Estimates from a network trained on simulations (not simulated directly)

We ran ML-r2SCAN+rVV10 with HSE06 band edges on cubic Si(110) covered by trigonal CaZn₂P₂(0001), fit 2 and found that its valence band offset Ev(CaZn₂P₂) − Ev(Si) is 0.02 eV.

When YAu₃O₃ (space group R3̄c) is calculated with ML-r2SCAN, the mean linear CTE at 300 K is 5.0 ppm/°C.

We ran ML-r2SCAN+rVV10 on a learned potential's paths on Ge migration by the vacancy mechanism in KGe (space group I41/acd) (path: the easiest) and found that its diffusion energy barrier is 0.97 eV.

When NaBaAs (space group Pnma) is calculated with ML-HSE06, the estimated E_gap is 1.59 eV.

We ran ML-r2SCAN on KCuF3 (space group Pnma) and found that its shear modulus is 25.6 GPa.

We ran ML-r2SCAN+rVV10 on non-crystalline Ge₅₄Sb₇P₈S₃₁ (remark: a learned potential made the glass) and found that its E is 49.5 GPa.

When the Ti₄BN₃ (1 0 1) surface (space group I4̄m2) is calculated with an ML model of the study of adsorption in HSE06 (starting from r2SCAN's structures), the ΔE_Cl* (HSE06) is -2.23 eV.

When K₆Hf₄Te₉S₂ (space group P2₁/c) (temperature: 300) is calculated with ML-r2SCAN+rVV10, the average lattice thermal conductivity κL at 300 K without isotope scattering (Boltzmann transport equation, r2SCAN) is 0.62 W/(m·K).

We ran ML-r2SCAN+rVV10 on the MnGe₂ (1 0 1) surface (space group I4/mmm) and found that its electron work function is 4.56 eV.

We ran ML-r2SCAN on Si25C23 (space group P3m1) and found that its hole effective mass is 0.80 m_0.

When a Pb(111) coating on LiF(001) is calculated with ML-r2SCAN+rVV10 (remark: this method failed a lab check), the work of interfacial separation per unit area is 0.25 J/m2.

When the a-SiO₂/a-HfO₂ heterostructure with a ternary oxide interlayer of 50 cation% Mg and 50 cation% Zr is calculated with ML-r2SCAN (remark: a learned potential made the glass; this method failed a lab check; the HfO2 is largely crystalline), the Vt shift is -0.186 V.